{"compound": "hexagonal Ga9La3O17", "space_group": "P63mc", "method": "ML-r²SCAN", "electronic permittivity": 4.24}